| Formula | Space group | Functional | Pugh ratio (K/G) |
|---|---|---|---|
| HfRuRh₂B | P4/mmm | ML-DFT (r2SCAN) | 2.0 |